Machine-learned estimates follow: all values approximate what the named method would give, and none is a calculation or measurement. Some random noise has been added.

For interstitial W as a nearest neighbour of a single Nb interstitial in SiGe, ordered as zinc blende (the real alloy is random), the ML-HSE06 neutral complex binding energy is about 1.2 eV.
If you need the total binding energy (neutral cluster relative to all its separate neutral parts, positive if bound) for a vacant site bordered by three N and one As in substitutional positions in Si, ML-HSE06 gives 9.58 eV.
For the interstitial-to-cluster binding energy for the defect in germanium made by adding one H atom in an interstitial position to a complex of one vacancy and four Sb on adjoining lattice sites (remark: all defects neutral), the ML-HSE06 value is 1.02 eV.
ML-HSE06 puts the neutral complex binding energy for Si with an interstitial Pt atom sitting right next to an extra B atom between lattice sites at about 1.6 eV.
Note that the ML-HSE06 capture energy (drop in energy on adding one neutral interstitial to the neutral cluster) for B at an interstitial site held at a monovacancy with four Mg substituted in its first shell in silicon is about 4.41 eV.
If you need the binding energy (neutral pair relative to its separate neutral parts, positive if bound) for the nearest-neighbour configuration of the Ni_Si substitutional defect and Na at an interstitial site in SiGe, ML-HSE06 gives about 1.42 eV.
Within the ML-HSE06 approximation, the attachment energy (one extra neutral interstitial joining a neutral cluster, positive if bound) for a single Cl interstitial trapped by the Ga3V cluster in Ge (Fd-3m) takes the value 4.50 eV.
The short answer is that the ML-HSE06 interstitial binding energy (relative to the existing neutral cluster and a distant neutral interstitial, positive if bound) for an interstitial N atom held at a cluster of one S substituted next to a vacancy in germanium is 3.0 eV.
This section concerns a pair of adjacent defects in SiGe, ordered as zinc blende (the real alloy is random) comprising Zr at a site normally held by Si and one Zn atom in an interstitial position, whose binding energy (separated minus paired, all defects neutral) in ML-HSE06 is 2.7 eV.
For a system consisting of the B interstitial and substitutional Nb side by side in silicon, the ML-HSE06 complex binding energy (sum of the two neutral formation energies minus that of the neutral pair) is 2.21 eV.
When H at a site normally held by Ge directly beside substitutional Pd in Ge (Fd-3m) is treated with ML-HSE06, the pairing energy (isolated neutral defects minus neutral pair, positive if bound) is about 1.5 eV.
Evaluating the pair binding energy for Ni substituting for Si and the Na interstitial on neighbouring sites in SiGe (remark: all defects neutral) with ML-HSE06 gives 1.10 eV.
